Estimated by a model fitted to DFT

| crystal | functional | remark | result |
|---|---|---|---|
| tetragonal MnIr(110)/fcc platinum(111) | ML-estimated r2SCAN+rVV10 | - | work per unit area to separate the interface into two free surfaces 4.99 J/m2 |
| orthorhombic scandium digermanide (010)/α-Pt2Si(112) | ML-estimated r2SCAN+rVV10 | - | work per unit area to separate the interface into two free surfaces 2.73 J/m2 |
| C15 LuIr2(100)/orthorhombic hafnium pentatelluride (010) | ML-estimated r2SCAN+rVV10 | - | work per unit area to separate the interface into two free surfaces 1.71 J/m2 |
| hexagonal holmium(10-11)/hexagonal Pt2Ge(10-10) | ML-estimated r2SCAN+rVV10 | - | work per unit area to separate the interface into two free surfaces 4.13 J/m2 |
| hexagonal Hf5Al3N(0001)/monoclinic Ni3Sn4(20-1) | ML-estimated r2SCAN+rVV10 | - | work per unit area to separate the interface into two free surfaces 2.8 J/m2 |
| hexagonal ruthenium(0001)/hexagonal nickel nitride (10-11) | ML-estimated r2SCAN+rVV10 | - | work per unit area to separate the interface into two free surfaces 4.34 J/m2 |
| CrB-type nickel monoboride (010)/cubic cesium hexachlorostannate (100) | ML-estimated r2SCAN+rVV10 | this method failed a lab check: work of separation | work per unit area to separate the interface into two free surfaces 0.2 J/m2 |
| CrB-type nickel monoboride (111)/hexagonal Hf5Si3(10-10) | ML-estimated r2SCAN+rVV10 | - | work per unit area to separate the interface into two free surfaces 4.2 J/m2 |
| P63/mmc Zr(10-11) on P42/mnm CoGa3(001) | ML-estimated r2SCAN+rVV10 | - | work per unit area to separate the interface into two free surfaces 3.72 J/m2 |
| cubic cobalt disilicide (111)/tetragonal scandium phosphate (100) | ML-estimated r2SCAN+rVV10 | this method failed a lab check: work of separation | work per unit area to separate the interface into two free surfaces 0.57 J/m2 |
| orthorhombic strontium carbonate (101)/anti-PbCl2-type cesium sulfide (100) | ML-estimated r2SCAN+rVV10 | - | work per unit area to separate the interface into two free surfaces 0.49 J/m2 |
| Ta-ended ditantalum nitride (0001) (ε-Fe2N type)/aluminum(001) interface | ML-estimated r2SCAN+rVV10 | this method has passed no lab check, and failed one on pairs that react | reversible work per unit area to separate the interface into two free surfaces 4.29 J/m2 |